Output of a DFT surrogate for known or invented materials (not first-principles results)

1. single-layer SnS2 contacted by Sn(100): ML-r2SCAN+rVV10 unrelaxed separation energy per unit area 0.45 J/m^2
2. rhombohedral barium yttrium oxide (Ba3Y4O9) (R32, no. 155), vacant oxygen site (Va_O): ML-DD-RSH-CAM (remark: further charges may be stable) (0/+) charge transition level above the VBM 4.94 eV
3. a-Zn0.75Ca0.25O: ML-r2SCAN+rVV10 (remark: a learned potential made the glass) material density 4.78 g cm⁻³
4. Tl2MoSe4 (C2), Pb on Tl's site, in the growth that favours it most: ML-r2SCAN+rVV10 with HSE06 band edges (remark: further charges may be stable) defect formation energy at mid-gap 0.40 eV